ML estimates (not calculations)

| Crystal | Symmetry | Functional | max. longitudinal piezo coefficient e [C/m²] |
|---|---|---|---|
| Ca₂LaInO₅ | No. 36 | ML-r2SCAN | 1.00 |